| Crystal | Space group | Method | Highest piezoelectric d constant for shear deformation [pC/N] |
|---|---|---|---|
| cubic N12P6SeZn4 | I-43m | ML-r²SCAN | 1.0 |